# Neural-network predictions for possibly hypothetical materials (not first-principles results)

Calculations on the (10-10) surface of Pb10Ge3Te3 (P-62m) with ML-r²SCAN+rVV10 yield a γ_surf of 0.5 J m⁻².
With ML-r²SCAN+U on a learned potential's paths, we obtain for oxygen vacancy hopping in monoclinic NiLuO3 (Pm) (path: the easiest) a barrier height for migration of 0.9 eV.
With ML-r²SCAN+rVV10, we obtain for a bilayer of Li3TeO3(OH) (remark: this method failed a lab check) a separation energy per unit area of 0.29 J m⁻².
With ML-r2SCAN, we obtain for orthorhombic WPtBiCo (Cmcm) a shear modulus of 31 GPa.
With ML-r2SCAN, we obtain for amorphous Mg61Sb27Al12 oxide (remark: a learned potential made the glass) an estimated band gap including tail states of 3.1 eV.
With ML-r²SCAN+U, we obtain for the (108) surface of Sr2Co(LuO3)2 (Pbca) (from the bulk band edges) an ionisation energy of 4.5 eV.
With ML-r2SCAN, we obtain for the (010) surface of orthorhombic Ti2Te2PtPbO12 (Imm2) a γ_surf of 0.8 J m⁻².
With ML-r2SCAN, we obtain for the Ta host with Na solute at T = 400 K a grain boundary segregation free energy of -1.0 eV.
Calculations on monoclinic Sn3Cu3ZnAlO10 (Pc) with ML-r²SCAN+rVV10 yield a bulk modulus K of 158 GPa.
Calculations on the (010) surface of orthorhombic Ga2ZnMg3 (Cmmm) with ML-r2SCAN yield a γ_surf of 0.7 J m⁻².
With ML-r2SCAN, we obtain for the (103) surface of orthorhombic U5GeCo4 (Immm) a work function φ of 3.3 eV.
Calculations on monoclinic Hf2NiS4 (Cm) (at 300 K) with ML-r2SCAN yield a lattice thermal conductivity without isotope scattering of 9 W m⁻¹ K⁻¹.